{"compound": "TiN on In2AsP(001)", "method": "ML-DFT-r2SCAN", "specific interface energy γi [J m-2]": 1.6}
{"compound": "ZrRh3 deposited on InAs(110)", "method": "ML-DFT-r2SCAN", "specific interface energy γi [J m-2]": 0.4}
{"compound": "NbSi2 deposited on ZnSe(110)", "method": "ML-DFT-r2SCAN", "specific interface energy γi [J m-2]": 1.5}
{"compound": "LaPd3 on ZnO(10-10)", "method": "ML-DFT-r2SCAN", "specific interface energy γi [J m-2]": -0.8}